Calculated results with some random noise added

Compound  Symmetry  Case  Method  Remark  Result
wurtzite GaN  -  one Al atom in place of a host Ga atom next to the As_N substitutional defect  approximate HSE06  -  ε(+1/0) − E_V 0.25 eV
Hf0.5Zr0.5O2 in hafnia's polar orthorhombic form, with Hf and Zr in alternate (001) planes  -  Sc atom occupying a Hf site beside La in place of one Zr atom  approximate HSE06  the host may rearrange around La_Zr–Sc_Hf(+2); the host may rearrange around La_Zr–Sc_Hf(+1)  transition level for +2/+1 relative to the VBM 0.21 eV
low quartz (SiO2)  -  complex of a Zr atom occupying a Si site and an extra, interstitial Li atom  approximate HSE06  the host may rearrange around Zr_Si–Li_i(-1)  transition level above valence band (0/-1) 6.62 eV
sapphire (Al2O3)  -  Mg on Al's site next to N on O's site  approximate HSE06  -  thermodynamic +2/+1 level above the valence band 1.62 eV
zinc-blende SiGe  F-43m  Ge vacancy paired with a F_i interstitial, an ordered alloy  approximate HSE06  v_Ge–F_i can rearrange into a lower defect  -1/-2 ionization level above the VBM 1.32 eV
rhombohedral perovskite LaAlO3  -  F occupying one O site adjacent to N at a site normally held by O  approximate HSE06  the host may rearrange around F_O–N_O(+3)  E(+4/+3) − E_VBM 1.16 eV
monoclinic ZrO2  -  complex of Cl at an O site and Ta substituting for Zr  approximate HSE06  -  ε(0/-2) above the valence band maximum 5.34 eV
wurtzite AlN  -  single Li atom replacing Al with one Ti atom in place of a host Al atom as its nearest neighbour  approximate HSE06  -  position of the +1/0 level above the VBM 0.59 eV
hafnon, HfSiO4  -  nearest-neighbor pair of the O vacancy and a Si_Hf substitution  approximate HSE06  -  transition level above valence band (+2/0) 4.21 eV
ferroelectric orthorhombic HfO2  -  La_Hf-Ta_Hf pair  approximate HSE06  some electrons of La_Hf–Ta_Hf(-4) may be the host's own; La_Hf–Ta_Hf(-4) may not be converged; some electrons of La_Hf–Ta_Hf(-5) may be the host's own; La_Hf–Ta_Hf(-5) may not be converged  ε(-4/-5) above the valence band maximum 5.13 eV
2H-MoS2  P63/mmc  vacancy on the molybdenum site next to the sulfur vacancy  approximate HSE06  a lower state of v_Mo–v_S(-1) may be missing  transition level above valence band (-1/-2) 1.74 eV
2H-WSe2  -  P substituting for Se next to a vacant Se site  approximate HSE06  P_Se–v_Se(-2) has its parts in two layers  transition level above valence band (-1/-2) 0.6 eV
zinc-blende GaSb  F-43m  interstitial H  approximate HSE06  the host may rearrange around H_i(-1)  energy of the +1/-1 transition above the valence band top 0.7 eV
bixbyite In2O3  -  nearest-neighbour pair of substitutional Ga on the In site and the Si_In substitutional defect  approximate HSE06  -  energy of the +2/+1 transition above the valence band top 0.49 eV
3C-SiC  F-43m  single B atom replacing C adjacent to the Si vacancy  approximate HSE06  B_C–v_Si(0) can rearrange into a lower defect; B_C–v_Si(-1) can rearrange into a lower defect  energy of the 0/-1 transition above the valence band top 1.43 eV
wurtzite ZnO  -  missing Zn atom beside a Mg atom occupying a Zn site  approximate HSE06  -  E(0/-1) − E_VBM 0.98 eV